Estimates for ideal, clean interfaces

estimated r²SCAN+rVV10 run on P3121 IrGe4(10-11) on P42/ncm AuI(001) (remark: this method failed a lab check: work of separation) finished: W_sep = 0.31 J m⁻²
estimated r²SCAN+rVV10 run on cubic VN (100)/cubic ScAs (100) stack finished: W_sep = 1.11 J m⁻²